Learned estimates of DFT results for real and hypothetical materials (not first-principles results).

YWBa2 (Pnma)
functional: ML-DFT-r2SCAN
ΔHf: 0.2 eV/atom